a V$_3$Hf gate electrode on amorphous HfO$_2$, with 4.5 interfacial O atoms per nm² was studied in ML-r²SCAN (remark: a learned potential made the glass), where its work of adhesion W$_{ad}$ for rigid separation equals 3.48 J/m2.